Estimates, from a fitted model

# ML-estimated band gap E_g [eV]; ML-estimated bulk modulus B [GPa]; ML-estimated low-frequency dielectric constant; ML-estimated Debye temperature Θ_D [K]; ML-estimated thermal conductivity k [W/m·K]
SrS0.7Se0.3 | 4.0 52 10 300 5.7
Li₂.₀₄Na₀.₉₆CaMnN₃ [R-3] | 1.2 73 14 520 3.9
Cd₀.₉₅₁Cu₀.₀₁₃₄Ni₀.₀₀₀₇S | 2.4 60 9 220 9
LiTi₀.₃Te₁.₇O₆ | 3.3 98 15 480 4.7
ZnSe0.02S0.98 | 3.6 76 8 340 13
(NH4)2PtBr6 | 2.1 14.1 5.4 170 1.2
Ba2NaBr5 | 6.1 23.2 9 170 0.68
Rb₀.₅K₁.₅O | 2.8 30.7 10 250 1.7
CsLi₂TbIn₂S₆ | 3.0 35.1 11 240 1.0
Ba3Sn0.9Bi2.1Se8 | 0.8 39.0 44 190 0.41
FeGeAg₂Se₄ | 1.3 52 12 190 0.55
Ba2LaInTe5 | 1.4 32.0 16 170 0.56
Ag₃InBi₂Se₆ | 0.54 56 60 170 0.38
In2S0.02Se6.98IBi3 | 1.2 33.3 50 160 0.49
Sr₂C(NSb)₂ | 1.3 41.2 14 220 2.1
FeAs₁.₆Se₀.₄ | 0.18 113 30 440 5.6